Neural-network predictions for real and hypothetical materials:

Task: estimate the ML-r²SCAN result for amorphous SiO2/HfO2 with a mixed-oxide dipole layer (50% Ge, 50% V, 10.9×10¹⁴ cations/cm²) (remark: a learned potential made the glass; this method failed a lab check; the HfO2 is largely crystalline).
Answer: gate threshold voltage shift -0.18 V

Task: estimate the ML-r²SCAN+rVV10 with HSE06 band edges result for the Ru2Si(010)/Ba4Sb2O(001) interface (remark: this method failed a lab check).
Answer: ΦBn 0.1 eV